# Values estimated by a neural network for materials that may not exist (not calculations)

When a Be substitutional on B (Be_B) in Li6La(BO3)3 [P2_1/c] is calculated with ML-r2SCAN with HSE06 band edges (remark: further charges may be stable), the transition level above valence band (+1/0) is 0.86 eV.

We ran ML-DFT (r2SCAN) on HfZn2 [P6/mmm] and found that its phonon-limited resistivity at 300 K is 23.5 μΩ cm.

When Si3Ge with a Zn0.5Si0.5Zr1.17 overlayer is calculated with ML-r2SCAN with hybrid band edges (remark: a learned potential made the glass; this method failed a lab check), the electron barrier is 1.16 eV.

We ran ML-r2SCAN+rVV10 on SnTe(100) (Fm-3m) with a 4H SiC(11-20) overlayer, lattice match 2 (remark: this method failed a lab check) and found that its work of separation is 1.26 J/m².

We ran ML-r2SCAN+rVV10 with HSE06 band edges on a Co(0001) contact to single-layer PbI2 (remark: this method failed a lab check) and found that its electron barrier is -0.04 eV.

When PtTiO4 [P21212] (temperature: 300) is calculated with ML-DFT (r2SCAN), the mean lattice thermal conductivity with one isotope of each element at 300 K by the Boltzmann equation in r2SCAN is 12.7 W/(m K).

When a P substitutional on Te (P_Te) in CsAgIn2Te4 [P3_121] is calculated with ML-DD-RSH-CAM (remark: further charges may be stable), the transition level above valence band (+1/0) is 0.19 eV.

When SnO2(101) (P4_2/mnm) with an YGe(001) (Cmcm) overlayer is calculated with ML-r2SCAN+rVV10 (remark: this method failed a lab check), the work of separation is 2.53 J/m².

When a two-layer HfTe2 slab is calculated with ML-r2SCAN+rVV10 (remark: this method failed a lab check), the work of separation is 0.310 J/m².

When SrCaSi(100) (Pnma) with a ZrTe3(001) (P2_1/m) overlayer is calculated with ML-r2SCAN+rVV10 (remark: this method failed a lab check), the work of separation is 0.98 J/m².

When the (10-10) surface of Pd3Y [P6_3/mmc] is calculated with ML-DFT (r2SCAN), the adsorption energy of H by r2SCAN is -0.71 eV.

When interstitial H (H_i) in SrSc2S4 [Pnma] (in the growth that favours it most) is calculated with ML-r2SCAN with HSE06 band edges (remark: further charges may be stable), the formation energy with Fermi level in mid gap is 1.40 eV.

We ran ML-DD-RSH-CAM on an In substitutional on Cd (In_Cd) in CdZnSe2 [I-42d] (remark: further charges may be stable) and found that its transition level above valence band (+1/0) is 2.44 eV.

We ran ML-DFT (r2SCAN) on La2Pd4CuGe3 [P-4m2] and found that its plasma frequency is 4.07 eV.

When the interchange of one V atom and one Ti atom in LaTiVInC9 [P1] (charge: 0) is calculated with ML-DFT (r2SCAN), the energy to exchange two nearby atoms is -0.17 eV.

We ran ML-DFT (r2SCAN) on YAg2Zn5 [Immm] and found that its predicted band gap is 0.00 eV.

We ran ML-hybrid DFT (HSE06) on SnGe2Se3 [P3m1] and found that its predicted band gap is 0.52 eV.

We ran ML-DFT (r2SCAN) on Rh3Be in contact with SiO2 (remark: a learned potential made the glass) and found that its unrelaxed work of separation is 0.90 J/m².

When a neutral K vacancy in KMg2Sb4Tc8O24 [C2/m] (K-rich) is calculated with ML-DFT (r2SCAN), the formation energy is 3.07 eV.

We ran ML-DFT (r2SCAN) on K2(OH)Br [P21/m] and found that its electron effective mass is 0.44 electron masses.

When a neutral Si vacancy in LiAgZnSiO4 [Pc] (Si-rich) is calculated with ML-DFT (r2SCAN), the formation energy is 12.29 eV.

We ran ML-hybrid DFT (HSE06) on an Al substitutional on Mg (Al_Mg) in Mg2PN3 [Cmc2_1] (remark: further charges may be stable) and found that its transition level above valence band (+1/0) is 4.51 eV.

When (SiO2)0.87(MgO)0.13 glass is calculated with ML-DFT (r2SCAN) (remark: a learned potential made the glass), the formation energy is -2.91 eV/atom.

When Na2SAs [Cmcm] is calculated with ML-r2SCAN+rVV10, the bulk modulus is 29.4 GPa.